Estimated by a model fitted to DFT

| Compound | Theory | Remark | Work of separation [J m-2] |
|---|---|---|---|
| BaMoO3(111)/Ba3V2O8(0001) interface | estimated r2SCAN+rVV10 | this method failed a lab check: work of separation | 2.42 |
| LuPd(110)/HfC(100) interface | estimated r2SCAN+rVV10 | - | 2.34 |
| ThNi2(10-11)/NiSb(10-10) interface | estimated r2SCAN+rVV10 | - | 2.73 |
| Fm-3m K2PtCl6(100) on Cmcm InI(010) | estimated r2SCAN+rVV10 | - | 0.21 |